Output of a DFT surrogate for possibly hypothetical materials (not calculations).

Calculations on tetragonal CdGeP₂ (I4̄2d) with ML-r²SCAN, quasi-harmonic to first order yield an αV/3 at 300 K (r2SCAN) of 5.9 10⁻⁶/K. With ML-DFT-HSE06, we obtain for orthorhombic ordered Mg₀.₅Cd₀.₅Se (Pmc2₁) an estimated VBM–CBM gap of 2.55 eV. Calculations on the (10-10) surface of AgCrSe2 (P63/mmc) (from the bulk band edges) with ML-r²SCAN+rVV10 yield an ionization energy of 5.57 eV. Calculations on triclinic C₁₀H₄O₄Pb (P1̄) with ML-DFT-r2SCAN yield a hole effective mass of 5.3 m_e. Calculations on Mn and Ge on each other's sites in La3Ti3Mn4CuGe4 (Cm) (charge: 0) with ML-DFT-r2SCAN yield a total energy change on exchanging the positions of two nearby atoms of 1.10 eV. Calculations on amorphous As53Al38Mg9 oxynitride with 34% N with ML-DFT-HSE06 (remark: a learned potential made the glass) yield an estimated bandgap with tail states of 3.58 eV. Calculations on Ca2Hf2Al2NiPd (P-3m1) with ML-DFT-r2SCAN yield a K0 of 70 GPa. With ML-DFT-r2SCAN, we obtain for tetragonal Zr₅CoRu₄ (P4/mmm) an enthalpy of formation of -0.62 eV/atom. With ML-DFT-r2SCAN, we obtain for monoclinic Sr₂Ni₉AgPt (P2/m) an enthalpy of formation of -0.05 eV/atom. Calculations on AlSbSe glass (atomic ratio Al:Sb:Se = 9:25:66) with ML-r²SCAN+rVV10 (remark: a learned potential made the glass) yield a mass density (ρ) of 4.84 g/cm^3. With ML-DFT-r2SCAN, we obtain for amorphous Y69Nb22Zr9 oxide (remark: a learned potential made the glass) a static relative permittivity εr of 21.0. With ML-DFT-r2SCAN, we obtain for rhombohedral Au₇Hg (R3̄m) a shear elastic modulus of 14.1 GPa. Calculations on P42/nmc ZrO2(100) on P63/mmc K3P(10-11), fit 2 with ML-r²SCAN+rVV10 (remark: this method failed a lab check) yield a work of separation W_sep of 0.97 J m⁻². Calculations on ruthenium aluminide (100) grown on tetragonal lead titanate (100) with ML-r²SCAN+rVV10 (remark: this method failed a lab check) yield a work of separation W_sep of 3.11 J m⁻². Calculations on B₂₆.₅Zr₁₄.₉O₃₆.₃N₂₂.₂ glass with ML-DFT-r2SCAN (remark: a learned potential made the glass) yield a static relative permittivity εr of 12.2. With ML-PBEsol + spin-orbit coupling, we obtain for rhombohedral Mn₂CrIr₆Au₅ (R3̄m) an electron-phonon resistivity at 300 K of 27.5 micro-ohm cm.